Estimates from a network trained on simulations for real and hypothetical materials

1. Sr4GeSbN (Cmcm): ML-r2SCAN+rVV10 product of resistivity and mean free path 304 ×10⁻¹⁶ Ω m²
2. monoclinic Sr10CrRh3O12 (C2/m, monoclinic): ML-DFT (r2SCAN) maximum local moment m_max 2.45 μB
3. monoclinic Ca4Sm2TaNbO12 (P21/c, monoclinic): ML-DFT (r2SCAN) specific heat capacity at constant volume c_V (T = 298 K) 0.434 J/g·K
4. monoclinic NaLa(NH2)4 (Cc, monoclinic): ML-r2SCAN shifted to the HSE06 gap direct contribution to the absorption coefficient at 589 nm 0.0 per μm
5. monoclinic In6S7 (P21/m, monoclinic), B_{S} defect, at the chemical potential limit most favorable to the defect: ML-r2SCAN with HSE06 band edges (remark: further charges may be stable) formation energy in the +1 charge state with the Fermi level at the valence band maximum 2.91 eV
6. orthorhombic Ca4In3NiMo2 (F222, orthorhombic): ML-DFT (r2SCAN) stiffness matrix element C33 82 GPa
7. Ba3Ga2As4 (C2/c): ML-r2SCAN+rVV10 and r2SCAN hole Fröhlich coupling constant 0.90
8. Yb2Cr3InGa15 (P4/mmm): ML-DFT (r2SCAN) cohesive energy E_c 3.02 eV atom⁻¹